This document contains no calculations or measurements, only machine-learned estimates of what each named method would give. Some random noise has been added.

For the pair binding energy (neutral charge states, negative if unbound) for the nearest-neighbour pair of Nb substituting for Ge and Sb occupying one Ge site in SiGe, the ML-HSE06 value is 0.37 eV.
For a complex of one vacancy and three Zn and one B on adjoining lattice sites in Si (remark: all defects neutral), the ML-HSE06 total binding energy is about 5.5 eV.
If you need the complex binding energy (sum of the two neutral formation energies minus that of the neutral pair) for a defect pair in SiGe, ordered as zinc blende (the real alloy is random) with interstitial Na next to Pd at a site normally held by Ge, ML-HSE06 gives 1.5 eV.
ML-HSE06 predicts the total binding energy (fully separated minus clustered, neutral charge states throughout) for the BiPV complex in germanium to be 3.1 eV.
Modelling Be substituting for Si and a single Li interstitial side by side in silicon with ML-HSE06, one finds that the binding energy (separated minus paired, all defects neutral) is 1.65 eV.
For a system consisting of a single PB3V defect in Si (Fd-3m), the ML-HSE06 total binding energy (energy released on assembling the neutral cluster from isolated neutral defects) is 3.7 eV.
Our ML-HSE06 estimate of the pair binding energy (neutral charge states, negative if unbound) for the 1NN complex of substitutional P on the Ge site with Hf occupying one Ge site in Ge is 1.3 eV.
The ML-HSE06 number for the binding energy (separated minus paired, all defects neutral) of Mg occupying one Si site next to a single Br atom replacing Si in SiGe, ordered as zinc blende (the real alloy is random) is about 1.65 eV.
When a single Cr atom replacing Ge next to a single vacancy in germanium is treated with ML-HSE06, the pair binding energy (neutral charge states, negative if unbound) is about 1.50 eV.
For reference, the ML-HSE06 neutral-pair binding energy (positive when the pair is more stable than its separate neutral parts) for the Cu interstitial and one Al atom in an interstitial position side by side in silicon is 0.9 eV.
In ML-HSE06, the neutral-pair binding energy (positive when the pair is more stable than its separate neutral parts) associated with a complex of a single S interstitial and one Ni atom in place of a host Si atom at nearest-neighbour separation in silicon is 1.6 eV.
For the Mn_i defect bound to the vacancy-centred AlV cluster in germanium (remark: all defects neutral), the interstitial trapping energy at the ML-HSE06 level of theory is 3.1 eV.
According to ML-HSE06, the sequential binding energy (energy with which the preformed neutral cluster holds one further neutral interstitial) for an extra Ru atom between lattice sites attached to the vacancy-dopant cluster In2V in germanium equals 2.2 eV.
The ML-HSE06 data give the total complex binding energy (summed formation energies of the neutral constituents minus that of the neutral cluster) for a vacancy whose nearest neighbours include three C and one Bi in silicon as 3.7 eV.
The ML-HSE06 number for the binding energy of a single Al interstitial as a nearest neighbour of a substitutional Li atom in Ge (remark: all defects neutral) is 4.4 eV.
The binding energy (energy released when two neutral defects form a neutral pair) for the nearest-neighbour configuration of substitutional La on the Ge site and the P_Ge substitutional defect in Ge, according to ML-HSE06, is 2.0 eV.
ML-HSE06 predicts the binding energy (cost of moving the two defects far apart, all species neutral) for a defect pair in SiGe with As at a site normally held by Ge next to Ag on the Si sublattice to be about 1.53 eV.
For Sr on the Ge sublattice with one N atom in an interstitial position as its nearest neighbour in SiGe, ordered as zinc blende (the real alloy is random), the pair binding energy (energy of the isolated neutral defects minus that of the neutral pair) expected from ML-HSE06 is about 2.53 eV.
